Neural-network predictions for real and hypothetical materials (not calculations):

Within ML-RPBE, a (012) slab of cesium chromium sulfide CsCr3S3 (Fmmm) is found to have a RPBE ΔE_ads(*O) of -0.1 eV.
intermetallic WTc (111) (P4/nmm) was studied in an ML model of the study of adsorption in HSE06+D4 (starting from r²SCAN's structures), where its E_ads(O) from HSE06+D4 equals -1.9 eV.
The (40-1) surface of Tl3Y2PuS6 (C2/m) was studied in an ML model of the study of adsorption in HSE06 (starting from r²SCAN+rVV10's structures), where its sulfur adsorption energy calculated with the HSE06 hybrid functional equals 0.2 eV.
The (10-10) surface of BiIr2Te3 (P-3m1) was studied in ML-r2SCAN meta-GGA, where its r²SCAN adsorption energy of O equals 1.3 eV.
Within ML-RPBE, the (110) surface of RuSi (P213) is found to have a RPBE ΔE_ads(*H) of -0.4 eV.
Within an ML model of the study of adsorption in HSE06 (starting from r²SCAN's structures), ordered In0.875Al0.125As (111) (F-43m) is found to have an oxygen adsorption energy calculated with the HSE06 hybrid functional of 0.4 eV.
Within ML-r2SCAN meta-GGA, Hf12Au4N9Bi6 (001) (C2/m) is found to have a r²SCAN adsorption energy of F of 0.1 eV.
Within ML-RPBE, a (010) slab of lithium zinc tin selenide Li2ZnSnSe4 (Pc) is found to have an adsorption energy of CO calculated with the RPBE functional of -0.3 eV.
Sc3Ge2SeS3 (001) (P4/nmm) was studied in ML-RPBE, where its RPBE ΔE_ads(*H) equals 0.7 eV.
Within an ML model of the study of adsorption in HSE06+D4 (starting from r²SCAN's structures), the (301) surface of Fe4Cu5 (I4/mmm) is found to have an E_ads(H) from HSE06+D4 of -0.7 eV.
The (21-31) surface of InIr2 (P6/mmm) was studied in ML-RPBE, where its RPBE ΔE_ads(*H) equals -0.5 eV.
The (151) surface of MgAg3Sn (Cmcm) was studied in ML-RPBE, where its RPBE ΔE_ads(*O) equals 0.3 eV.
Within ML-r2SCAN meta-GGA, the (130) surface of Rh2GeAs (Pmc21) is found to have an OH adsorption energy (r2SCAN) of -0.3 eV.
barium manganese arsenide (001) (I4/mmm) was studied in an ML model of the study of adsorption in HSE06 (starting from r²SCAN's structures), where its sulfur adsorption energy calculated with the HSE06 hybrid functional equals -1.2 eV.
Within an ML model of the study of adsorption in HSE06+D4 (starting from r²SCAN's structures), Si5As6 (0001) (P-3m1) is found to have an E_ads(O) from HSE06+D4 of 1.8 eV.
Within ML-r2SCAN meta-GGA, a (131) slab of lanthanum copper silicide LaCuSi3 (Cmmm) is found to have a r²SCAN adsorption energy of O of -1.8 eV.